Estimated by a model fitted to DFT

Crystal  Functional  Remark  Ideal work of separation [J/m2]
WB(001) (I4$_1$/amd)/Cu$_{15}$Si$_4$(100) (I-43d) interface  ML-predicted r2SCAN+rVV10  -  3.62
Cu$_3$Au(111) on a molybdite-structured MoO$_3$(100) substrate  ML-predicted r2SCAN+rVV10  this method failed a lab check: a work of adhesion's change between two substrates  0.83
P6222 NbGe2(0001) on Pm-3m SrTl(111)  ML-predicted r2SCAN+rVV10  -  1.77
BaBr2(101) with a K2PtCl4(111) overlayer  ML-predicted r2SCAN+rVV10  -  0.33
R3m GeTe(11-20) on F-43m CuI(110)  ML-predicted r2SCAN+rVV10  -  0.61
V$_3$Ge(110) (Pm-3n)/PtAl(100) (P2$_1$3) interface  ML-predicted r2SCAN+rVV10  -  3.97
HoAs(100) (Fm-3m)/WTe$_2$(001) (Pmn2$_1$) interface  ML-predicted r2SCAN+rVV10  -  0.45
PaN(100) (Fm-3m)/Ti$_3$O(10-10) (P-31c) interface  ML-predicted r2SCAN+rVV10  -  3.77
Hf$_3$Al$_3$C$_5$(0001) (P6$_3$/mmc)/SnO$_2$(101) (P4$_2$/mnm) interface  ML-predicted r2SCAN+rVV10  this method failed a lab check: work of separation  4.39
LaRh$_2$(110) (Fd-3m)/Cu(110) (Fm-3m) interface  ML-predicted r2SCAN+rVV10  -  3.24
Hf(0001) (P6$_3$/mmc)/BaPdS$_2$(110) (Cmcm) interface  ML-predicted r2SCAN+rVV10  this method failed a lab check: work of separation  3.2
V$_2$AlC(0001) (P6$_3$/mmc)/ZnTe(100) (F-43m) interface  ML-predicted r2SCAN+rVV10  this method failed a lab check: work of separation  2.21
BeO(10-10) (P6$_3$mc)/LuNiSb(110) (F-43m) interface  ML-predicted r2SCAN+rVV10  -  0.93
I4/mcm TiSb2(110) on P21212 As2SO6(001)  ML-predicted r2SCAN+rVV10  this method failed a lab check: work of separation  0.79
La(100) (Fm-3m)/C(110) (Fd-3m) interface  ML-predicted r2SCAN+rVV10  this method failed a lab check: work of separation  4.03
YSe(100) (Fm-3m)/KMgH$_3$(110) (Pm-3m) interface  ML-predicted r2SCAN+rVV10  this method failed a lab check: work of separation  0.94
Ni$_3$Si(110) (Pm-3m)/Re(0001) (P6$_3$/mmc) interface  ML-predicted r2SCAN+rVV10  -  5.17
Re(10-10) (P6$_3$/mmc)/GeO$_2$(110) (P4$_2$/mnm) interface  ML-predicted r2SCAN+rVV10  this method failed a lab check: work of separation  1.91
Tc(10-11) (P6$_3$/mmc)/FeNi$_3$(110) (Pm-3m) interface  ML-predicted r2SCAN+rVV10  -  5.32
Pm-3m TbMg(110) on P6/mmm MgB2(10-11)  ML-predicted r2SCAN+rVV10  -  2.24
CuS(0001) (P6$_3$/mmc)/Ir$_2$Si(100) (Pnma) interface  ML-predicted r2SCAN+rVV10  -  2.51
C2/m TaTe2(20-1) on P-3m1 Sb2Te(0001)  ML-predicted r2SCAN+rVV10  -  0.33
Pt(111) on Y2SiO5(001) (X2 oxyorthosilicate structure)  ML-predicted r2SCAN+rVV10  this method failed a lab check: a work of adhesion's change between two substrates  1.19
AgGaSe$_2$(101) (I-42d)/Li$_2$Te(110) (Fm-3m) interface  ML-predicted r2SCAN+rVV10  -  0.59
Be(0001) on CaO(110) (rock salt structure)  ML-predicted r2SCAN+rVV10  this method failed a lab check: a work of adhesion's change between two substrates  1.83
YSF(10-10) (P6$_3$/mmc)/KTbS$_2$(10-14) (R-3m) interface  ML-predicted r2SCAN+rVV10  -  0.51
R32 Ni3Se2(11-20) on P63/mmc MnSb(10-10)  ML-predicted r2SCAN+rVV10  -  2.28
ZrSi$_2$(010) (Cmcm)/Cu(111) (Fm-3m) interface  ML-predicted r2SCAN+rVV10  -  3.22
Ni$_3$P(110) (I-4)/LaTe(100) (Fm-3m) interface  ML-predicted r2SCAN+rVV10  -  1.84
P63/mmc Zr(10-11) on P63/mmc LiO(10-12)  ML-predicted r2SCAN+rVV10  this method failed a lab check: work of separation  8.92
Hf$_2$S(10-12) (P6$_3$/mmc)/Ir$_2$Si(001) (Pnma) interface  ML-predicted r2SCAN+rVV10  -  5
Ti$_4$O$_5$(001) (I4/m)/Pd$_3$B(110) (Pnma) interface  ML-predicted r2SCAN+rVV10  -  2.38